Within ML-RPBE, a (11-20)-oriented surface of trigonal Os<sub>3</sub>TiZrSc (P3m1, no. 156) is found to have a N adsorption energy (RPBE) of -1.72 eV.